{"formula": "Ag2PdS4", "sg": "I41/a", "xc": "ML-r²SCAN", "cohesion energy [eV atom⁻¹]": 3.21}
{"formula": "Cu8Te2P", "sg": "Immm", "xc": "ML-r²SCAN", "ε2^inter(0.5 eV)": 35.1}
{"formula": "NaSrLuTa8SiO18", "sg": "Pnma", "xc": "ML-r²SCAN", "highest polar LO phonon frequency [cm-1]": 880}
{"formula": "Sc4Ti5SnN5", "sg": "Fm-3m", "xc": "ML-r²SCAN", "vibrational Helmholtz energy A_vib at 100 K [meV per atom]": 59.4}
{"formula": "C20H18Fe3Se4O18", "sg": "P-1", "xc": "ML-r²SCAN+rVV10", "energy difference from the first conduction band to the next with the same spin [eV]": 0.04}
{"formula": "Ca2YGaTe5", "sg": "Cmc21", "case": "neutral Te vacancy, Te-rich", "xc": "ML-r²SCAN+rVV10", "formation energy without structural relaxation [eV]": 2.99}
{"formula": "ordered Ba0.75Sr0.25La3SbSe4", "sg": "P-1", "xc": "ML-r²SCAN", "vibrational Helmholtz energy A_vib at 50 K [meV per atom]": 19.3}
{"formula": "palladium diselenide (PdSe2)", "sg": "Pnnm", "xc": "ML-r²SCAN", "dip reflectivity R_dip [%]": 38.0}